Estimates, from a fitted model

For each compound: ML-estimated stiffness coefficient C11 [GPa]; ML-estimated formation enthalpy per atom [eV per atom]; ML-estimated thermal conductivity [W/(cm K)]; ML-estimated compression modulus [GPa]; ML-estimated linear thermal expansivity [10⁻⁶/K]
SnNi$_{3}$Sc: 200, -0.51, 0.093, 136, 12.7
AlYbCe: 60, -0.33, 0.0307, 39.7, 14.8
GaSe$_{0.14}$S$_{0.86}$: 110, -1.0, 0.073, 35.7, 9.4
Ta$_{0.3}$W$_{0.7}$: 440, -0.08, 0.98, 277, 5.3
LuNi2P2C: 290, -0.73, 0.126, 171, 10.1
Ho3Mn2: 75, -0.10, 0.0184, 51, 14.7
Ga$_{3}$Se$_{2}$: 80, -0.53, 0.0191, 42.3, 14.9
Zn$_{3}$Al$_{2}$Ge$_{3}$O$_{12}$: 270, -2.4, 0.0411, 172, 6.3
Si$_{2}$Rh$_{3}$C$_{3}$O$_{13}$: 150, -1.7, 0.055, 64, 8.5
Yb$_{4}$AgF$_{13}$: 150, -3.8, 0.0160, 87, 14.3
Ca2.98Mg0.02Fe1.96Al0.04Si3O12: 280, -3.0, 0.073, 156, 6.8
ZrIn3: 150, -0.36, 0.52, 79, 14.5
BaCsF$_{3}$: 66, -3.6, 0.0155, 36.6, 23.9
LiC$_{3}$I$_{3}$Br: 19, -0.04, 0.0105, 12.4, 31.1
Ce$_{3}$MnP$_{6}$Os$_{6}$: 300, -0.8, 0.0401, 157, 9.3
P$_{0.21}$Ir$_{0.79}$: 506, -0.20, 0.208, 310, 7.2